Surrogate-model predictions

Fm$\bar{3}$m CoSi$_{2}$(111) on top of I4/mmm TiAl$_{3}$(112) by ML-estimated r2SCAN+rVV10 => interfacial work of separation 2.8 J m-2
Fm-3m YSb(100) on Pnma NiSi(111) by ML-estimated r2SCAN+rVV10 => interfacial work of separation 1.99 J m-2
P6$_{3}$/mmc Tc(0001) on top of P$\bar{3}$m1 SrMg$_{2}$Bi$_{2}$(10$\bar{1}$1) by ML-estimated r2SCAN+rVV10 (remark: this method failed a lab check: work of separation) => interfacial work of separation 1.59 J m-2
Pm$\bar{3}$m BaMoO$_{3}$(111) on top of I$\bar{4}$2d SiO$_{2}$(101) by ML-estimated r2SCAN+rVV10 (remark: this method failed a lab check: work of separation) => interfacial work of separation 2.68 J m-2
Im$\bar{3}$m Ir$_{3}$Ge$_{7}$(100) on top of Fm$\bar{3}$m TbAs(100) by ML-estimated r2SCAN+rVV10 => interfacial work of separation 1.33 J m-2
Pm$\bar{3}$n W(110) on top of Fm$\bar{3}$m Al(111) by ML-estimated r2SCAN+rVV10 => interfacial work of separation 4.23 J m-2
P2$_{1}$/m ZrTe$_{3}$(10$\bar{1}$) on top of P4$_{3}$2$_{1}$2 Cu$_{2}$S(100) by ML-estimated r2SCAN+rVV10 (remark: this method failed a lab check: work of separation) => interfacial work of separation 0.58 J m-2
Pm$\bar{3}$m YMg(110) on top of I4/mmm Gd$_{2}$BiO$_{2}$(103) by ML-estimated r2SCAN+rVV10 => interfacial work of separation 1.98 J m-2
Pm$\bar{3}$m PrHg(111) on top of F$\bar{4}$3m InSb(100) by ML-estimated r2SCAN+rVV10 (remark: this method failed a lab check: work of separation) => interfacial work of separation 2.11 J m-2
Fm-3m NaF(100) on Fm-3m PrN(100) by ML-estimated r2SCAN+rVV10 => interfacial work of separation 0.39 J m-2
P-3m1 TiTe2(0001) on P63/mmc AuSn(0001) by ML-estimated r2SCAN+rVV10 => interfacial work of separation 0.88 J m-2
P$\bar{6}$m2 MoP(10$\bar{1}$1) on top of Pm$\bar{3}$m ThRh$_{3}$(100) by ML-estimated r2SCAN+rVV10 => interfacial work of separation 4.51 J m-2
Fm$\bar{3}$m LaH$_{2}$(111) on top of I222 Ag$_{2}$BaSnS$_{4}$(100) by ML-estimated r2SCAN+rVV10 (remark: this method failed a lab check: work of separation) => interfacial work of separation 1.66 J m-2
Pm$\bar{3}$m Sc$_{3}$InN(110) on top of P4$_{2}$/mnm IrO$_{2}$(110) by ML-estimated r2SCAN+rVV10 => interfacial work of separation 4.54 J m-2
P2$_{1}$3 PdGa(100) on top of P2$_{1}$/m TiS$_{3}$(10$\bar{1}$) by ML-estimated r2SCAN+rVV10 (remark: this method failed a lab check: work of separation) => interfacial work of separation 0.85 J m-2
R-3m Bi4Se3(0001) on Ama2 Sr2GeSe4(100) by ML-estimated r2SCAN+rVV10 (remark: this method failed a lab check: work of separation) => interfacial work of separation 0.33 J m-2